Properties predicted by machine learning for known or invented materials (not calculations).

compound, space group, system, functional, remark, result
largely disordered CdTc gate electrode on alumina, -, -, ML-r2SCAN, a learned potential made the glass, work of adhesion Wad for rigid separation 1.02 J/m²
Hg₂SiTe₄, I4̄2m, (101) surface plane, ML-r2SCAN+rVV10, -, ionisation energy 5.34 eV
"non-crystalline SiAlBON (21.2 at.% Si, 11.8 at.% Al, 6.3 at.% B, 43.1 at.% O and 17.6 at.% N)", -, -, ML-r2SCAN+rVV10, a learned potential made the glass, Young's modulus 120 GPa
CrMnCoSi, F4̄3m, (331) surface plane, ML-r2SCAN, -, surface energy σ 2.57 J/m²
LaAl₀.₂₅Sc₀.₇₅O₃/strontium zirconate heterojunction on a (001) Ba₀.₅Sr₀.₅HfO₃ substrate, -, -, an ML model of a dielectric-dependent hybrid+SOC, this method failed a lab check, ΔEv (LaAl₀.₂₅Sc₀.₇₅O₃ relative to SrZrO₃) 0.55 eV
Sr₈In₃, P1̄, (010) surface plane, ML-r2SCAN, -, work function Φ 2.58 eV
PdPb2 on diamond(110), -, -, ML-r2SCAN with HSE06 band edges, this method failed a lab check, Schottky barrier to the conduction band 3.97 eV
YLa₃C₂P₂, R3̄m, -, ML-PBEsol, -, shear modulus G 45.3 GPa
"a-Fe–B–P (79 at.% Fe, 13 at.% B and 8 at.% P)", -, -, ML-r2SCAN, a learned potential made the glass, formation energy -0.02 eV per atom
C₈H₂₂I₆N₂Pb, P6̄, -, ML-r2SCAN+rVV10, -, CBM effective mass 0.60 m_e
cubic ScPt(111)/ζ-Fe2N-type ditungsten carbide (010), -, -, ML-r2SCAN+rVV10, this method failed a lab check, work of separation 4.09 J/m²
Y₂RhCa₄, Amm2, -, ML-r2SCAN, -, bulk modulus K 27.5 GPa